Crystal & Space group & Functional & Daylight through a 10 nm film [%] \\
\hline
La2MnCu4Ni9Sn3Ir21 & Amm2 & ML-DFT (r2SCAN) & 16.9 \\
ScTa$_3$V$_8$Si$_6$N$_6$ & Cm & ML-DFT (r2SCAN) & 23.8 \\
SrGa & Pnma & ML-DFT (r2SCAN) & 35.7 \\
Y$_2$BiPt & Amm2 & ML-DFT (r2SCAN) & 26.4 \\
Mg$_9$Ta$_2$NbNi$_{24}$Pd$_{12}$ & P4/mmm & ML-DFT (r2SCAN) & 20.4 \\
Mg$_5$Ag$_4$Si & P4/mmm & ML-DFT (r2SCAN) & 22.1 \\
Y$_3$Ni$_3$Cu & Cmcm & ML-DFT (r2SCAN) & 23.7 \\
Mg$_2$RhSi & P6$_3$/mmc & ML-DFT (r2SCAN) & 31.4 \\
Ti$_2$ZnSb$_3$ & Imm2 & ML-DFT (r2SCAN) & 23.1 \\
Hf$_2$V$_3$Ni$_6$ & Cmmm & ML-DFT (r2SCAN) & 18.2 \\
Sc$_4$RuZn$_3$ & Pmm2 & ML-DFT (r2SCAN) & 30.5 \\
Pt7Ga3 & C2/m & ML-DFT (r2SCAN) & 16.1 \\
ScRh$_2$As$_2$ & I4/mmm & ML-DFT (r2SCAN) & 25.7 \\
Sr$_2$ZnAu$_4$Sb$_3$ & P2 & ML-r2SCAN+rVV10 & 25.1 \\
Ba$_2$Pd$_4$BiAs$_3$ & P-4m2 & ML-r2SCAN+rVV10 & 56.4 \\
Y2MgPd3Ga4 & P-4m2 & ML-DFT (r2SCAN) & 42.8 \\
Al$_4$CoNi$_6$Pt$_{11}$ & Cmmm & ML-DFT (r2SCAN) & 18.9 \\
In$_2$Ni$_2$Al$_3$ & C2/m & ML-DFT (r2SCAN) & 18.5 \\
ScPt$_6$Sn & P4/mmm & ML-DFT (r2SCAN) & 12.5 \\
CaLa2Pd4As4 & Pmmm & ML-DFT (r2SCAN) & 32.4 \\
LaNbAuSn2 & P4/nmm & ML-DFT (r2SCAN) & 23.2 \\
Y$_8$NpPd$_8$Pt$_2$Au$_6$ & I-4 & ML-DFT (r2SCAN) & 32.8 \\
InAl4Ni & C2/m & ML-DFT (r2SCAN) & 10.9 \\
Nb2F3Ga6 & Cmmm & ML-DFT (r2SCAN) & 25.4 \\
NiSnP & P2$_1$/c & ML-DFT (r2SCAN) & 13.1 \\
Au$_3$Ga$_2$ & P-3m1 & ML-DFT (r2SCAN) & 19.3 \\
Ca2YTa3Zn2Cu & Pmm2 & ML-DFT (r2SCAN) & 26.3 \\
Ca3Zn5Pd2Pt9 & P21/c & ML-DFT (r2SCAN) & 23.5 \\
MnAl$_3$ & P-1 & ML-DFT (r2SCAN) & 16.0 \\
Hf$_2$GeIn & P4/mmm & ML-DFT (r2SCAN) & 24.7 \\
RhAu$_2$Al$_2$ & I4/mmm & ML-DFT (r2SCAN) & 34.0 \\
Ti4Sn2N & I4/mmm & ML-DFT (r2SCAN) & 27.3 \\